Surrogate-model predictions

Task: estimate the ML-HSE06 result for a nearest-neighbor pair of Hf at a C site and an Al atom occupying a Si site in 4H-SiC (remark: shallow levels aren't counted).
Answer: transition level above valence band (+1/0) 1.33 eV

Task: estimate the surrogate HSE06 result for Be on Ga's site next to Nb on Ga's site in wurtzite GaN.
Answer: binding energy for Be_Ga(-1) + Nb_Ga(+2) → Be_Ga–Nb_Ga(+1) 1.11 eV

Q: What does ML-estimated HSE06 give for Mg substituting for In next to Mg substituting for In in In0.5Ga0.5As, with In and Ga in alternate (001) planes (the real alloy is mostly random)?
A: The neutral binding energy is -0.17 eV.

Q: What does surrogate HSE06 give for the 1NN complex of one N atom in place of a host O atom with the Br-on-O substitution in hexagonal La2O3 (remark: shallow levels aren't counted)?
A: The +5/+3 level, VBM-referenced is 1.56 eV.